Output of a DFT surrogate for possibly hypothetical materials (not first-principles results):

We ran ML-r2SCAN meta-GGA on a-Ni59Zr22Co19 (remark: a learned potential made the glass) and found that its ρ is 8.4 g/cm^3.
When non-crystalline Ga2O3-Al2O3 (molar ratio 69:31) is calculated with ML-r²SCAN+rVV10 (remark: a learned potential made the glass), the ρ is 4.6 g/cm^3.
When amorphous Si46Ge16Se38 is calculated with ML-r²SCAN+rVV10 (remark: a learned potential made the glass), the ρ is 3.6 g/cm^3.
When non-crystalline Bi2O3-WO3 (molar ratio 70.9:29.1) is calculated with ML-r²SCAN+rVV10 (remark: a learned potential made the glass), the ρ is 8.1 g/cm^3.
When a-Co77B12Si11 is calculated with ML-r2SCAN meta-GGA (remark: a learned potential made the glass), the ρ is 8.1 g/cm^3.
When amorphous Bi42Ga32Zr26 oxide is calculated with ML-r²SCAN+rVV10 (remark: a learned potential made the glass), the ρ is 6.8 g/cm^3.
We ran ML-r²SCAN+rVV10 on amorphous P42Si29K23Al6 oxide (remark: a learned potential made the glass) and found that its ρ is 2.4 g/cm^3.
When non-crystalline TeO2–PbO (61 mol% TeO2, 39 mol% PbO) is calculated with ML-r²SCAN+rVV10 (remark: a learned potential made the glass), the ρ is 6.6 g/cm^3.
We ran ML-r²SCAN+rVV10 on amorphous Si83Ni17 oxide (remark: a learned potential made the glass) and found that its ρ is 2.5 g/cm^3.
When non-crystalline Se73Ge25As2 is calculated with ML-r²SCAN+rVV10 (remark: a learned potential made the glass), the ρ is 4.1 g/cm^3.
We ran ML-r²SCAN+rVV10 on non-crystalline HfO2-GeO2 (molar ratio 94:6) (remark: a learned potential made the glass) and found that its ρ is 9.2 g/cm^3.
We ran ML-r²SCAN+rVV10 on amorphous Ge13Sn19Te68 (remark: a learned potential made the glass) and found that its ρ is 5.8 g/cm^3.
We ran ML-r²SCAN+rVV10 on non-crystalline Se46Li32Cu22 (remark: a learned potential made the glass) and found that its ρ is 4.5 g/cm^3.
When amorphous Al71Sc29 oxynitride with 33% N is calculated with ML-r²SCAN+rVV10 (remark: a learned potential made the glass), the ρ is 3.3 g/cm^3.
We ran ML-r²SCAN+rVV10 on non-crystalline GeO2–In2O3–ZnO–La2O3 (49.4 mol% GeO2, 24 mol% In2O3, 20.8 mol% ZnO, 5.8 mol% La2O3) (remark: a learned potential made the glass) and found that its ρ is 5.7 g/cm^3.
When a-W67La21Y12 is calculated with ML-r2SCAN meta-GGA (remark: a learned potential made the glass), the ρ is 12.1 g/cm^3.